Estimates, from a fitted model

For each compound: ML-estimated C44 [GPa]; ML-estimated thermal conductivity [W/(m K)]; ML-estimated atomic volume [Å³]; ML-estimated Debye temperature θ_D [K]; ML-estimated formation enthalpy [eV/atom]
Nb3Au0.8Pt0.2 | 60, 8.5, 17.57, 280, -0.16
Mo3Sb4.71Te2.29 | 74, 3.96, 22.8, 280, -0.19
In4Pt3 | 48.1, 45.3, 19.22, 230, -0.56
Cs9Zn6As7 | 9.9, 1.03, 33.8, 170, -0.54
Cu0.9977P0.0023 | 77, 384, 11.72, 340, -0.01
SeF6 (selenium hexafluoride) | 2.46, 1.47, 14.77, 150, -1.62
Cd2Ge | 26.4, 12.1, 22.7, 230, 0.01
Rb6Sc3Cr4I27 | 4.94, 0.459, 40.1, 110, -1.16
cubic V3As7 (Im-3m, #229) | 81, 4.48, 16.25, 420, -0.35
Rb2Li2ZrF8 | 19.8, 1.08, 14.60, 310, -3.51
Rb2IrBr6 | 7.6, 0.62, 31.5, 120, -1.15
Fe3Mg7 | 31.7, 14.9, 18.24, 400, 0.05
Ga0.9088Cu2.9492Br0.0071I0.1349 | 55, 44.6, 13.34, 310, -0.12
Mn2.43Fe0.47Ca0.114Pd0.006Al1.98Si3O12 | 97, 4.28, 9.82, 730, -2.93
V0.7Cr0.3 | 46.8, 40.0, 13.23, 430, -0.03
SeO | 11.8, 3.74, 18.76, 190, -0.55